Machine-learning estimates, not calculations

Formula; Case; Method; Remark; Ε(-1/-2) referenced to the valence band edge [eV]
monoclinic HfO2; Mo on Hf's site next to Si on Hf's site; ML-estimated HSE06; shallow levels aren't counted; 4.85